Crystal & Symmetry & Method & Remark & Result \\
\hline
RhPd4Ga3 & Pmm2 & ML-r²SCAN & - & predicted E_g 0.00 eV \\
RhSn2 on Ge(111) & - & ML-r2SCAN with HSE06 band edges & this method failed a lab check & n-type Schottky barrier 0.67 eV \\
Ca(001) on Hf-ended SrHfO3(101) (orthorhombic perovskite structure) & - & ML-r2SCAN+rVV10 & this method failed a lab check & work of separation W_sep 1.34 J m-2 \\
Pm-3m FeNi3(111) on F-43m BAs(111)B & - & ML-r2SCAN+rVV10 with HSE06 band edges & this method failed a lab check & n-type Schottky barrier 1.33 eV \\